Machine-learning estimates, not calculations

rhombohedral PdCoO2(01-12)/tetragonal TaO2(100) interface by ML-r2SCAN+rVV10 => work of separation 1.3 J/m²
orthorhombic NiSi(001)/fcc Th(100) interface by ML-r2SCAN+rVV10 => work of separation 3.2 J/m²
cubic SrTl(110)/hexagonal Cd(0001) interface by ML-r2SCAN+rVV10 => work of separation 1.2 J/m²
C2/m TaSb2(10-1) on P-3m1 Tm2O2S(0001) by ML-r2SCAN+rVV10 (remark: this method failed a lab check: work of separation) => work of separation 0.7 J/m²
interface between Na(110) and rhenium diboride-type ReB2(11−20) by ML-r2SCAN+rVV10 (remark: this method has passed no lab check, and failed one on pairs that react) => work of separation 1.8 J/m²
Immm Ti3B4(001) on R-3c IrF3(01-12) by ML-r2SCAN+rVV10 (remark: this method failed a lab check: work of separation) => work of separation 3.4 J/m²
hexagonal SrPd5(0001)/cubic SiC2N4(111) interface by ML-r2SCAN+rVV10 (remark: this method failed a lab check: work of separation) => work of separation 1.4 J/m²
orthorhombic Zr2Se(100)/hcp Er(10-10) interface by ML-r2SCAN+rVV10 => work of separation 2.2 J/m²
δ-NbN(100)/trigonal B2O3(01-11) interface by ML-r2SCAN+rVV10 (remark: this method failed a lab check: work of separation) => work of separation 0.6 J/m²
tetragonal CoSn2(110)/hexagonal MoC(10-10) interface by ML-r2SCAN+rVV10 => work of separation 3 J/m²
interface between Os(0001) and N-terminated ε-Fe2N-type Ta2N(11−21) by ML-r2SCAN+rVV10 (remark: this method has passed no lab check, and failed one on pairs that react) => work of separation 3.6 J/m²
triclinic HfZrO4(001) [baddeleyite (001)]/rhombohedral InF3(10-14) interface by ML-r2SCAN+rVV10 => work of separation 1.9 J/m²
β′-TaRu(101)/orthorhombic BeSiN2(010) interface by ML-r2SCAN+rVV10 (remark: this method failed a lab check: work of separation) => work of separation 2.7 J/m²
tetragonal SrGa4(103)/cubic KCl(100) interface by ML-r2SCAN+rVV10 (remark: this method failed a lab check: work of separation) => work of separation 0.4 J/m²
rock-salt TbN(100)/tetragonal SnO2(100) interface by ML-r2SCAN+rVV10 => work of separation 1.4 J/m²
hexagonal InN(10-10)/orthorhombic Sr3P4(100) interface by ML-r2SCAN+rVV10 => work of separation 1.4 J/m²
rutile RuO2(101)/bcc W(100) interface by ML-r2SCAN+rVV10 => work of separation 4.9 J/m²
orthorhombic HfSi(210)/monoclinic Ta2Te3(20-1) interface by ML-r2SCAN+rVV10 => work of separation 0.7 J/m²
cubic ScPt3(111)/fcc Pt(100) interface by ML-r2SCAN+rVV10 => work of separation 4.2 J/m²
cubic GaP(110)/orthorhombic La2TiO5(100) interface by ML-r2SCAN+rVV10 => work of separation 1.7 J/m²
cubic CdSe(111)A/trigonal MgAl2C2(0001) interface by ML-r2SCAN+rVV10 => work of separation 0.6 J/m²
B2 VTc(110)/hexagonal K3Sb(0001) interface by ML-r2SCAN+rVV10 (remark: this method failed a lab check: work of separation) => work of separation 0.9 J/m²
anti-ThCr2Si2-type Gd2BiO2(001)/fcc Ni(110) interface by ML-r2SCAN+rVV10 => work of separation 3 J/m²
hexagonal Hf(10-11)/cubic GaP(110) interface by ML-r2SCAN+rVV10 (remark: this method failed a lab check: work of separation) => work of separation 2.9 J/m²
P63/mmc Dy(0001) on Fm-3m NbN(100) by ML-r2SCAN+rVV10 => work of separation 2.9 J/m²
rutile IrO2(110)/β-WP2(021) interface by ML-r2SCAN+rVV10 => work of separation 2.2 J/m²
trigonal ZrTe2(0001)/orthorhombic BaCu2Se2(101) interface by ML-r2SCAN+rVV10 (remark: this method failed a lab check: work of separation) => work of separation 0.4 J/m²
MoSi2-type TaNi2(001)/tetragonal BaHfN2(001) interface by ML-r2SCAN+rVV10 (remark: this method failed a lab check: work of separation) => work of separation 1 J/m²
Cmce Ga(001) on F-43m GaAs(110) by ML-r2SCAN+rVV10 (remark: this method failed a lab check: work of separation) => work of separation 0.9 J/m²
cubic LuS(100)/orthorhombic W2C(010) interface by ML-r2SCAN+rVV10 => work of separation 2.7 J/m²
orthorhombic Cu3Sn(021)/orthorhombic IrSi(101) interface by ML-r2SCAN+rVV10 => work of separation 2.4 J/m²
interface between CoAl(110) and B-terminated aluminium diboride-type HfB2(0001) by ML-r2SCAN+rVV10 (remark: this method has passed no lab check, and failed one on pairs that react) => work of separation 4.5 J/m²